amorphous Si63Y37 oxynitride with 50% N by ML-DFT-r2SCAN (remark: a learned potential made the glass) → static relative permittivity 12.3